ML estimates for materials that may not exist (not first-principles results):

Sr<sub>5</sub>Ta<sub>6</sub>O<sub>20</sub> (space group P-1) was studied in ML-r²SCAN+rVV10, where its enthalpy of formation equals -3.4 eV atom⁻¹.
ReRhPt<sub>6</sub> (space group P6<sub>3</sub>/mmc) was studied in ML-r²SCAN, where its enthalpy of formation equals 0.0 eV atom⁻¹.